Surrogate-model predictions

We ran surrogate r2SCAN+rVV10 on cubic LaAlO3(110) on top of NdGaO3(100) and found that its separation work is 3.4 J/m².